Machine-learning estimates, not calculations

We ran estimated r2SCAN+rVV10 on Pnma TiSi(210) on P-3m1 BaMg2Bi2(10-11) (remark: this method failed a lab check: work of separation) and found that its ideal work of separation is 1 J m-2. When Hf2Ge(101) on top of Pd7Se2(10-1) is calculated with estimated r2SCAN+rVV10, the ideal work of separation is 4 J m-2. When Cmcm ZrTe5(010) on Fm-3m Pt(100) is calculated with estimated r2SCAN+rVV10, the ideal work of separation is 1.8 J m-2. We ran estimated r2SCAN+rVV10 on P42/mnm ZnF2(100) on I-42d CuAlS2(101) and found that its ideal work of separation is 1.3 J m-2. When praseodymium oxysulfide (0001) on top of strontium metaantimonate (10-11) is calculated with estimated r2SCAN+rVV10, the ideal work of separation is 1.5 J m-2. When lead selenide (110) on top of Na3OCl(100) is calculated with estimated r2SCAN+rVV10, the ideal work of separation is 0.6 J m-2. We ran estimated r2SCAN+rVV10 on cobalt monogermanide (001) on top of Ir4Si5(001) and found that its ideal work of separation is 4 J m-2. When ScPt3(100) on top of nickel antimonide (10-10) is calculated with estimated r2SCAN+rVV10, the ideal work of separation is 2.4 J m-2. When gallium(111) on top of thorium tetrachloride (101) is calculated with estimated r2SCAN+rVV10 (remark: this method failed a lab check: work of separation), the ideal work of separation is 0.3 J m-2. We ran estimated r2SCAN+rVV10 on rubidium hydride (100) on top of iron trigallide (001) and found that its ideal work of separation is 1.1 J m-2. We ran estimated r2SCAN+rVV10 on AgMg(110)/lanthanum aluminate (11−20) (remark: this method failed a lab check: a work of adhesion's change between two substrates) and found that its ideal work of separation is 1.3 J m-2. We ran estimated r2SCAN+rVV10 on iron platinum (101) on top of molybdenum diboride (10-14) and found that its ideal work of separation is 3.3 J m-2. We ran estimated r2SCAN+rVV10 on gadolinium vanadate (100) on top of cadmium telluride (110) and found that its ideal work of separation is 0.6 J m-2. We ran estimated r2SCAN+rVV10 on rhodium(110) on top of BaMoO3(111) and found that its ideal work of separation is 3.7 J m-2. We ran estimated r2SCAN+rVV10 on titanium nitride (100) on top of cadmium cyanamide (11-20) (remark: this method failed a lab check: work of separation) and found that its ideal work of separation is 0.9 J m-2. We ran estimated r2SCAN+rVV10 on Cu3Au(111)/zirconium silicate (101) (remark: this method failed a lab check: a work of adhesion's change between two substrates) and found that its ideal work of separation is 1 J m-2.